ML-r2SCAN predicts that a-Ga58Co17P25 (remark: a learned potential made the glass) has a formation energy E_f of -0.09 eV per atom.
ML-RPBE predicts that tetragonal Co1 Cu1 Ga2 Sb2(112) surface [P-4m2, #115] has a ΔE_N (RPBE) of 0.81 eV.
ML-r2SCAN+rVV10 with HSE06 band edges predicts that monolayer ZrS2 on As(01-12) (remark: this method failed a lab check) has an electron Schottky barrier of 0.27 eV.
ML-r2SCAN gives orthorhombic Be2 Te3 Zn1 [Fdd2, #43] (at 300 K) an isotope-pure lattice thermal conductivity (LTC) of 17.0 W m-1 K-1.
an ML model of a dielectric-dependent hybrid with spin–orbit coupling gives LaGaO3/SrZrO3 on Ba0.5Sr0.5HfO3(001) (remark: this method failed a lab check) a CBO (SrZrO3 − LaGaO3) of 0.31 eV.
ML-r2SCAN+rVV10 predicts that orthorhombic barium chlorobromide [Pnma, #62] has an estimated energy gap of 5.15 eV.
ML-DD-RSH-CAM gives oxygen-site barium (Ba_O) in orthorhombic thorium diphosphate [P2_12_12_1, #19] (remark: further charges may be stable) a (+/0) level relative to the valence band maximum of 6.36 eV.
ML-r2SCAN predicts that amorphous Se92Ge8 oxide (remark: a learned potential made the glass) has a dielectric constant κ (static) of 9.4.
ML-r2SCAN predicts that orthorhombic B2 C2 Mg1 [Pbcm, #57] has a high-frequency relative permittivity of 8.2.
ML-r2SCAN gives YV3O9 [P21/m] (remark: without LO-TO splitting) a top zone-centre optical mode of 1026 cm-1.
ML-HSE06 predicts that the (101) surface of BeCdGe2As4 [I-4] (from the bulk band edges) has an ionisation energy of 4.85 eV.
ML-r2SCAN gives monoclinic Pt1 Tl3 [C2/m, #12] a plasma frequency ωp of 3.99 eV.
ML-HSE06 with spin–orbit coupling predicts that a MgS0.4375Se0.5625/In0.5Ga0.5As heterostructure, coherently strained to (001)-oriented ZnTe (remark: this method failed a lab check) has a CBO (In0.5Ga0.5As − MgS0.4375Se0.5625) of -1.21 eV.
ML-r2SCAN predicts that tetragonal Ca2 Na2 O10 Ta3 [I4/mmm, #139] has an estimated energy gap of 0.00 eV.
an ML model of a dielectric-dependent hybrid with spin–orbit coupling predicts that a β-AlIn0.25Ga0.75O3/β-Al0.25In0.25Ga1.5O3 heterostructure, coherently strained to (010)-oriented β-Al1.5Ga0.5O3 (remark: this method failed a lab check) has a CBO (β-Al0.25In0.25Ga1.5O3 − β-AlIn0.25Ga0.75O3) of -0.67 eV.
ML-r2SCAN+rVV10 predicts that triclinic Ag1 Br1 H12 O2 Si11 [P-1, #2] has an average electron effective mass of 1.61 m₀.